Surrogate-model predictions

| compound | theory | remark | interface separation energy [J/m^2] |
|---|---|---|---|
| cubic LaRu2(111) on an orthorhombic Si2N2O(100) substrate | ML-estimated r2SCAN+rVV10 | this method failed a lab check: work of separation | 3.2 |
| cubic RuAl(100) on a hexagonal Ti(10-10) substrate | ML-estimated r2SCAN+rVV10 | - | 7.27 |
| P4/mmm BaNb4O6(001) on P-3m1 PtS2(0001) | ML-estimated r2SCAN+rVV10 | this method failed a lab check: work of separation | 0.99 |
| cubic FeNi3(111) on a cubic CdSe(111)A substrate | ML-estimated r2SCAN+rVV10 | this method failed a lab check: work of separation | 1.67 |